| crystal | space group | theory | surface energy [J/m^2] |
|---|---|---|---|
| monoclinic Rb2AsTe2 (101) surface | C2/m | ML-r2SCAN meta-GGA | 0.16 |
| orthorhombic Pt3Ge (112) surface | Imma | ML-r2SCAN meta-GGA | 1.41 |
| cubic MnCu4Al (331) surface | F-43m | ML-r2SCAN meta-GGA | 1.73 |
| cubic Li2CdPb (111) surface | Fm-3m | ML-r2SCAN meta-GGA | 0.52 |